Surrogate-model predictions

Task: estimate the ML-estimated r2SCAN+rVV10 result for tetragonal WSi2 (001) covered by hexagonal Pr (0001).
Answer: work of separation 3.5 J/m²

Task: estimate the ML-estimated r2SCAN+rVV10 result for Sr (001) deposited on molybdenum disilicide-structured MoSi2 (001) (remark: this method has passed no lab check, and failed one on pairs that react).
Answer: work of separation 2.08 J/m²

Task: estimate the ML-estimated r2SCAN+rVV10 result for hexagonal NbB2 (0001) covered by orthorhombic VB (010).
Answer: work of separation 5.81 J/m²

Q: What does ML-estimated r2SCAN+rVV10 give for cubic LaZn (100) covered by NaCl-type PaAs (100)?
A: The work of separation is 1.85 J/m².

Task: estimate the ML-estimated r2SCAN+rVV10 result for Ag(111) on Mg-ended MgB2(0001) (aluminium diboride structure) (remark: this method has passed no lab check, and failed one on pairs that react).
Answer: work of separation 2.3 J/m²

Task: estimate the ML-estimated r2SCAN+rVV10 result for orthorhombic CdP2 (010) covered by cementite-type Cr3C (001) (remark: this method failed a lab check: work of separation).
Answer: work of separation 2.39 J/m²

Q: What does ML-estimated r2SCAN+rVV10 give for Fd-3m NdPt2(110) on Fm-3m Pt(111)?
A: The work of separation is 3.78 J/m².

Task: estimate the ML-estimated r2SCAN+rVV10 result for Ir (001) deposited on V-terminated 211 MAX-structured V2AlC (0001) (remark: this method has passed no lab check, and failed one on pairs that react).
Answer: work of separation 6.6 J/m²

Q: What does ML-estimated r2SCAN+rVV10 give for TiN (001) deposited on MnP-structured PdSi (111) (remark: this method has passed no lab check, and failed one on pairs that react)?
A: The work of separation is 1.59 J/m².

Q: What does ML-estimated r2SCAN+rVV10 give for TiN (001) deposited on SiC (10−10) (4H type) (remark: this method failed its lab check)?
A: The work of separation is 2.23 J/m².

Q: What does ML-estimated r2SCAN+rVV10 give for orthorhombic BaI2 (101) covered by orthorhombic TaNi3 (100) (remark: this method failed a lab check: work of separation)?
A: The work of separation is 0.93 J/m².

Q: What does ML-estimated r2SCAN+rVV10 give for La (001) deposited on FeB-structured TiSi (110) (remark: this method has passed no lab check, and failed one on pairs that react)?
A: The work of separation is 2.33 J/m².

Q: What does ML-estimated r2SCAN+rVV10 give for P42/mnm RuO2(110) on Pm-3m SmRh(100)?
A: The work of separation is 4.53 J/m².

Task: estimate the ML-estimated r2SCAN+rVV10 result for orthorhombic SnS (100) covered by hexagonal Nd2O3 (01-11).
Answer: work of separation 0.57 J/m²

Task: estimate the ML-estimated r2SCAN+rVV10 result for Pm-3m PdCu3(110) on R-3m RbLuO2(10-14) (remark: this method failed a lab check: work of separation).
Answer: work of separation 1.2 J/m²

Task: estimate the ML-estimated r2SCAN+rVV10 result for rutile-type IrO2 (100) covered by face-centered cubic Ag (100).
Answer: work of separation 1.56 J/m²